Within ML-r2SCAN+rVV10 with HSE06 band edges, a N-for-S substitution in S₃SrTe (Pnma) (remark: further charges may be stable) is found to have a transition level above valence band (0/-1) of 0.92 eV.
the Ni(001)–olivine-type Mg₂SiO₄(100) interface was studied in ML-r2SCAN+rVV10 with HSE06 band edges, where its electron barrier equals 3.33 eV.
the Cu₃Au(111)–Ga-terminated 211 MAX-type Ti₂GaC(0001) interface was studied in ML-r2SCAN+rVV10 (remark: this method failed a lab check), where its work of separation equals 2.87 J/m².
non-crystalline Hf–Nb–O (28 at.% Hf, 4.6 at.% Nb and 67.4 at.% O) was studied in ML-r²SCAN (remark: a learned potential made the glass), where its static dielectric constant equals 20.0.
A (101̄2) slab of Cu₈Ni₁₂Po₂Sb (P3m1) was studied in ML-r²SCAN, where its work function equals 4.44 eV.
Within ML-r²SCAN, the (101) surface of Ba2RhPdSc6 (Immm) is found to have a work function of 2.58 eV.
Within ML-r2SCAN+rVV10, non-crystalline Ti–Ta–Al–Nb–O (25 at.% Ti, 3 at.% Ta, 2.6 at.% Al, 2.3 at.% Nb and 67.1 at.% O) (remark: a learned potential made the glass) is found to have a Young's modulus of 119 GPa.
a film of InN(101̄0) [P6₃mc] on CdTe(100) [F4̄3m], fit 2 was studied in ML-r2SCAN+rVV10 with HSE06 band edges, where its valence offset (film less substrate) equals -0.59 eV.
Within ML-r2SCAN+rVV10, non-crystalline Ti–La–B–O (26.4 at.% Ti, 6.6 at.% La, 1.7 at.% B and 65.3 at.% O) (remark: a learned potential made the glass) is found to have a density of 4.46 g/cm³.
Within ML-r²SCAN, non-crystalline Si–Al–Ta–O (19.3 at.% Si, 13 at.% Al, 2.8 at.% Ta and 65 at.% O) (remark: a learned potential made the glass) is found to have a formation energy of -2.97 eV/atom.
Within ML-r²SCAN, Al₂MgY₃ (P3̄m1) is found to have a plasma frequency of 2.68 eV.
Within ML-r²SCAN, CoIr₂MgSb₃TaV (Cc) is found to have an electronic permittivity by r2SCAN of 19.9.
Within ML-r²SCAN, a (0001) slab of Ir₂Zr (P6₃/mmc) is found to have a surface energy of 2.40 J/m2.
a SnZr electrode on a-Al₂O₃ was studied in ML-r²SCAN (remark: a learned potential made the glass), where its unrelaxed work of separation equals 1.02 J/m².
HfN₆Ti₄ (C2/m) was studied in ML-GGA-PBEsol, where its bulk modulus equals 249 GPa.
Within ML-r²SCAN, GaS₄ThY₄ (I4/m) is found to have a shear modulus of 52 GPa.
Bi4B28P16Se3O21 (P-1) was studied in ML-HSE, where its predicted band gap equals 1.43 eV.
amorphous Nb34In8Si58 was studied in ML-r2SCAN+rVV10 (remark: a learned potential made the glass), where its formation energy equals -0.18 eV/atom.
Within ML-r²SCAN, O₆Sc₂Sr₃ (I4/mmm) (remark: without LO-TO splitting) is found to have a top optical phonon of 675 cm-1.
non-crystalline Pb–Sc–Si–O (33.3 at.% Pb, 10.6 at.% Sc, 2.3 at.% Si and 53.8 at.% O) was studied in ML-r2SCAN with HSE06's shift (remark: a learned potential made the glass; this method failed a lab check), where its predicted Tauc gap equals 2.79 eV.
Pd₄ScSn₆ (I4̄2m) was studied in ML-r²SCAN, where its energy of formation equals -0.40 eV/atom.
the In₀.₁₈₇₅Al₀.₆₂₅Ga₀.₁₈₇₅N/AlₓGa₁₋ₓN (x = 0.375) heterojunction, strained to Al₀.₈₁₂₅Ga₀.₁₈₇₅N (0001) was studied in ML-HSE06 + spin-orbit coupling (remark: this method failed a lab check), where its hole barrier from the first layer into the second equals 0.10 eV.
AsFeO₄Y (P4₁22) was studied in ML-r²SCAN, where its energy of formation equals -2.18 eV/atom.
non-crystalline Si–Mg–Al–O (16.1 at.% Si, 12.6 at.% Mg, 10.6 at.% Al and 60.7 at.% O) was studied in ML-r²SCAN (remark: a learned potential made the glass), where its static dielectric constant equals 6.88.
Al₄Be₁₅O₂₁ (P31m) was studied in ML-r²SCAN, where its shear modulus equals 157 GPa.
Within ML-r²SCAN, a (201̄) slab of As₃GaGeZn (Cm) is found to have a surface energy of 0.74 J/m2.
Ti and Ba on each other's sites in Ba7SrTi8O24 (I4mm) (charge: 0) was studied in ML-r2SCAN+U, where its energy to exchange two nearby atoms equals 4.50 eV.
monolayer GaSe on Td-WTe2 was studied in ML-r2SCAN+rVV10, where its unrelaxed work of separation equals 0.23 J/m².
Within ML-r2SCAN+rVV10, Cu(111)/1L-WSi₂N₄ is found to have a unrelaxed work of separation of 0.45 J/m².
Sm on GaAs(110) was studied in ML-r²SCAN, where its interface energy equals -3.31 J/m².
an AlNb electrode on a-HfO₂ was studied in ML-r²SCAN (remark: a learned potential made the glass), where its unrelaxed work of separation equals 2.15 J/m².
Within ML-r²SCAN, FeNa₂Se₂ (Ibam) (temperature: 300) is found to have a mean lattice thermal conductivity with one isotope of each element at 300 K by the Boltzmann equation in r2SCAN of 1.44 W/(m K).